Estimated by a model fitted to DFT

P63/mmc Co(0001) on P4/mmm Ba2Nb5O9(001) by estimated r2SCAN+rVV10 → ideal work of separation 1.87 J/m^2
Ru(0001) on top of Sn-terminated 211 MAX-type Ti2SnC(0001) by estimated r2SCAN+rVV10 (remark: this method has passed no lab check, and failed one on pairs that react) → ideal work of separation 3.88 J/m^2
hexagonal LiO(10-12) on a cubic PbS(100) substrate by estimated r2SCAN+rVV10 → ideal work of separation 0.9 J/m^2
CsCl-type PrHg(110) on a half-Heusler TaRuSb(110) substrate by estimated r2SCAN+rVV10 (remark: this method failed a lab check: work of separation) → ideal work of separation 2.45 J/m^2